Values estimated by a neural network

* MoP(0001) on Ba<sub>3</sub>SiO<sub>5</sub>(112): ML-r2SCAN+rVV10 with HSE06 band edges (remark: this method failed a lab check) n-type SBH 3.4 eV
* FeB(110) on CaPdF<sub>6</sub>(01-12): ML-r2SCAN+rVV10 with HSE06 band edges (remark: this method failed a lab check) n-type SBH 1.0 eV
* Ru<sub>2</sub>Si(001) on CaGe<sub>2</sub>O<sub>5</sub>(10-1): ML-r2SCAN+rVV10 with HSE06 band edges (remark: this method failed a lab check) n-type SBH 1.3 eV
* C2/m Hf2Te(100) on Ia-3 La2O3(110): ML-r2SCAN+rVV10 with HSE06 band edges (remark: this method failed a lab check) n-type SBH 0.9 eV
* WC(11-20) on Se(10-10): ML-r2SCAN+rVV10 with HSE06 band edges (remark: this method failed a lab check) n-type SBH 1.2 eV
* MoP(0001) on SrMg<sub>2</sub>As<sub>2</sub>(0001): ML-r2SCAN+rVV10 with HSE06 band edges (remark: this method failed a lab check) n-type SBH 0.3 eV
* NbAs(103) on TbNiSb(110): ML-r2SCAN+rVV10 with HSE06 band edges (remark: this method failed a lab check; 4f levels left out) n-type SBH 0.1 eV
* Pm-3m Ba3SnO(110) on R-3m Ba3As2O8(0001): ML-r2SCAN+rVV10 with HSE06 band edges (remark: this method failed a lab check) n-type SBH 1.1 eV
* FeAl<sub>3</sub>Si<sub>2</sub>(110) on Ca<sub>4</sub>Bi<sub>2</sub>O(001): ML-r2SCAN+rVV10 with HSE06 band edges (remark: this method failed a lab check) n-type SBH 0.8 eV
* Ag(100) on GeAsSe(001): ML-r2SCAN+rVV10 with HSE06 band edges (remark: this method failed a lab check) n-type SBH 0.6 eV
* PtCoO<sub>2</sub>(0001) on CaAl<sub>4</sub>O<sub>7</sub>(11-1): ML-r2SCAN+rVV10 with HSE06 band edges (remark: this method failed a lab check) n-type SBH 2.6 eV
* AuSn(10-11) on polar orthorhombic ZrO<sub>2</sub>(210): ML-r2SCAN+rVV10 with HSE06 band edges (remark: this method failed a lab check) n-type SBH 1.9 eV
* Ti<sub>9</sub>Se<sub>2</sub>(010) on CrSi<sub>2</sub>(10-10): ML-r2SCAN+rVV10 with HSE06 band edges (remark: this method failed a lab check) n-type SBH 1.0 eV
* Au(111) on AgCd<sub>2</sub>GaS<sub>4</sub>(010): ML-r2SCAN+rVV10 with HSE06 band edges (remark: this method failed a lab check) n-type SBH 1.0 eV
* V(110) on MgGeO<sub>3</sub>(110): ML-r2SCAN+rVV10 with HSE06 band edges (remark: this method failed a lab check) n-type SBH 0.4 eV
* NiAl(111) on Cu<sub>2</sub>CdGeS<sub>4</sub>(110): ML-r2SCAN+rVV10 with HSE06 band edges (remark: this method failed a lab check) n-type SBH 0.6 eV